Properties predicted by machine learning for real and hypothetical materials.

formula & symmetry & functional & lowest bare plasma energy over all polarisations [eV] \\
\hline
Sr2InBi2 & I4mm & ML-r²SCAN+rVV10 & 1.37 \\
AuCuZn4Zr2 & Amm2 & ML-DFT (r2SCAN) & 2.64 \\
Al3GePd4Y2 & P-4m2 & ML-DFT (r2SCAN) & 3.03 \\
Ca3Ni4O2V4 & I4/mmm & ML-DFT (r2SCAN) & 0.83 \\
LaNbP2 & Pnma & ML-DFT (r2SCAN) & 1.69 \\
Mg15Nd15Pd4Rh12Sc & P4bm & ML-DFT (r2SCAN) & 2.19 \\
Mo3Nb4W4 & I4/mmm & ML-DFT (r2SCAN) & 6.38 \\
GeRhTi & Pnma & ML-DFT (r2SCAN) & 2.29 \\
La6Nb3Cr2Cu & Cmmm & ML-DFT (r2SCAN) & 1.95 \\
Mg2N9Ni6P6ScY6 & P-4m2 & ML-DFT (r2SCAN) & 1.17 \\
MgMnPd6 & P4/mmm & ML-DFT (r2SCAN) & 4.73 \\
Ir4Mg3Ta & P4/mmm & ML-DFT (r2SCAN) & 4.91 \\
AgAs2Pd2Rh6 & I222 & ML-DFT (r2SCAN) & 3.08 \\
ScMg6Zr & P-3m1 & ML-DFT (r2SCAN) & 3.08 \\
PrSi2 & Cmcm & ML-DFT (r2SCAN) & 3.19 \\
Al5PtSc6 & Cmmm & ML-DFT (r2SCAN) & 2.30 \\
Sc12IrIn3 & P4/mmm & ML-DFT (r2SCAN) & 1.63 \\
Ba6Ga5 & Immm & ML-DFT (r2SCAN) & 1.41 \\
Rh2ZrPt3 & Cmmm & ML-DFT (r2SCAN) & 4.30 \\
Al2MoRh6TaZn2 & I-4 & ML-DFT (r2SCAN) & 2.02 \\
Al4Cu3MgSr2 & P-4m2 & ML-DFT (r2SCAN) & 4.47 \\
Ba9La2Y & R-3m & ML-DFT (r2SCAN) & 1.51 \\
AlCu2GaSc4 & P1 & ML-DFT (r2SCAN) & 2.35 \\
La4AgN & Pmmn & ML-DFT (r2SCAN) & 2.27 \\